Estimated by a model fitted to DFT

formula & symmetry & case & functional & remark & result \\
\hline
β-Ga2O3 & C2/m & Mo_Ga substitutional defect and a single C atom replacing O side by side & ML-HSE06 & shallow levels aren't counted & +6/+5 ionization level above the VBM 1.28 eV \\
monoclinic HfO2 & - & W_Hf substitutional defect paired with a single As atom replacing O at nearest-neighbour distance & ML-estimated HSE06 & shallow levels aren't counted & ε(+7/+5) − E_V 1.31 eV \\
Hf0.5Zr0.5O2 in hafnia's polar orthorhombic form, with Hf and Zr in alternate (001) planes & - & Y on Zr's site next to interstitial Co & estimated HSE06 & shallow levels aren't counted & -1/-2 level relative to the VBM 5.06 eV \\
3C-SiC & - & B on C's site next to N on Si's site & ML-estimated HSE06 & shallow levels aren't counted & position of the +1/0 level above the VBM 0.32 eV \\
α-Al2O3 & R-3c & complex of Cd replacing an Al atom and Re in place of one Al atom & ML-predicted HSE06 & shallow levels aren't counted & +3/+2 level relative to the VBM 0.86 eV \\
bulk hexagonal BN & - & Mg_B-V_B pair & surrogate HSE06 & shallow levels aren't counted & (-1/-2) level measured from the valence band maximum 3.75 eV \\
monoclinic ZrO2 & - & F at an interstitial site with As substituting for O as its nearest neighbour & ML-HSE06 & shallow levels aren't counted & transition level above valence band (+2/+1) 2.46 eV \\
zinc-blende InP & - & rhenium at an indium site beside gallium in place of one phosphorus atom & ML-estimated HSE06 & shallow levels aren't counted & transition level above valence band (+2/+1) 0.26 eV \\
wurtzite GaN & - & Ti-on-Ga substitution as a nearest neighbour of Fe at a site normally held by Ga & estimated HSE06 & shallow levels aren't counted & thermodynamic +1/0 level above the valence band 2.11 eV \\